Source of all values: a machine-learned model estimating the named method's output, not calculations or measurements. Some random noise has been added.

Method: ML-predicted HSE06; property: sequential binding energy (energy with which the preformed neutral cluster holds one further neutral interstitial); structure: the Cr_i defect added to a dopant-vacancy complex of composition Ga4V in Ge (Fd-3m); value: 2.3 eV.
Question: For Si (Fd-3m) containing a substitutional Mo atom and O on a host lattice site as nearest neighbours, what is the neutral-pair binding energy (positive when the pair is more stable than its separate neutral parts) in ML-predicted HSE06? Answer: about 2.3 eV.
Entry for the nearest-neighbour configuration of Li at an interstitial site and Hf occupying one Si site in silicon (remark: all defects neutral): ML-predicted HSE06 defect-defect binding energy = 0.61 eV.
For the nearest-neighbour configuration of one Sn atom in place of a host Ge atom and substitutional B in Ge, the binding energy (drop in energy from two distant neutral defects to one neutral pair) expected from ML-predicted HSE06 is 0.3 eV.
As for one vanadium atom in an interstitial position attached to a complex of one vacancy and four N on adjoining lattice sites in silicon, the trap binding energy (last interstitial only, all species neutral, positive if trapped) with ML-predicted HSE06 comes out at about 0.2 eV.
Note that the ML-predicted HSE06 binding energy of the added interstitial for interstitial Zn trapped by a complex of one vacancy and four B on adjoining lattice sites in Ge (remark: all defects neutral) is 4.4 eV.
Using ML-predicted HSE06, we find that the neutral complex binding energy for a pair of adjacent defects in germanium comprising Br on the Ge sublattice and the Y-on-Ge substitution is 3.0 eV.
The neutral-state binding energy for Ge (Fd-3m) with the B-on-Ge substitution sitting right next to substitutional Li on the Ge site, according to ML-predicted HSE06, is 0.4 eV.
ML-predicted HSE06 | a complex of Au at an interstitial site and one Ag atom in place of a host Si atom at nearest-neighbour separation in silicon | neutral binding energy (referenced to the two isolated neutral defects, positive if pairing is favoured) | 1.4 eV
Modelling a complex of Bi on the Ge sublattice and a vacant Si site at nearest-neighbour separation in SiGe (F-43m) with ML-predicted HSE06, one finds that the complex binding energy (sum of the two neutral formation energies minus that of the neutral pair) is about 2.19 eV.
The ML-predicted HSE06 total complex binding energy (summed formation energies of the neutral constituents minus that of the neutral cluster) for a vacancy whose nearest neighbours include one Mg and three Zn in Si is 6.50 eV.
Method: ML-predicted HSE06; property: neutral complex binding energy; structure: a pair of adjacent defects in Si comprising the C interstitial and the Na-on-Si substitution; value: about 3.3 eV.
System: a single Be3SV defect in Ge; functional: ML-predicted HSE06; cluster binding energy (isolated neutral vacancy and dopants minus the neutral cluster): 4.25 eV.
If ML-predicted HSE06 is used for P occupying one Si site and Y occupying one Si site in adjacent positions in the SiGe lattice, the resulting neutral-pair binding energy (positive when the pair is more stable than its separate neutral parts) is about 1.7 eV.
The ML-predicted HSE06 prediction for the attachment energy (one extra neutral interstitial joining a neutral cluster, positive if bound) of the Hf interstitial trapped by the vacancy-centred Sn3V cluster in silicon is 1.7 eV.
The entry for an extra N atom between lattice sites with the Ni_i defect as its nearest neighbour in SiGe records the ML-predicted HSE06 defect-pair binding energy (all species neutral, positive for attraction) as about 1.9 eV.
ML-predicted HSE06 | interstitial Pd in the first coordination shell of Ag occupying one Si site in silicon | pair binding strength (energy by which the neutral pair lies below its separate neutral constituents) | about 1.5 eV
